ML-r²SCAN+rVV10 with HSE06 band edges gives rhombohedral RbLaS2(10-14) on top of tetragonal copper gallium sulfide (110), coincidence cell 2 a valence band offset (RbLaS2 relative to CuGaS2) of -0.89 eV.
ML-r2SCAN meta-GGA predicts that Cr6Mn3Ti2TaC9 (P63/mmc) has an ωp of 1.61 eV.
ML-r²SCAN+rVV10 gives amorphous Se-As-Ge (42 at.% As and 5 at.% Ge, balance Se) (remark: a learned potential made the glass) a density of 4.40 g cm⁻³.
ML-r²SCAN, quasi-harmonic to first order gives Al10Ba3CO20 (C2/m) a mean linear thermal expansion coefficient at room temperature from r2SCAN of 5.7 ppm/K.
ML-r²SCAN+U gives TaMnBa4O8 (Cmmm) a shear modulus of 54 GPa.
ML-r2SCAN meta-GGA gives Pt4Ni10TcTa2 (C2/m) a predicted bandgap energy of 0.00 eV.
an ML model of a dielectric-dependent hybrid+SOC gives the β-Al1.25In0.25Ga0.5O3/β-(In0.125Ga0.875)2O3 interface, coherently strained to (010)-oriented β-AlGaO3 (remark: this method failed a lab check) a conduction band offset (β-In0.25Ga1.75O3 relative to β-Al1.25In0.25Ga0.5O3) of -1.03 eV.
ML-r2SCAN meta-GGA predicts that Er3MgZn4In2Au4 (P3m1) has an ωp of 3.96 eV.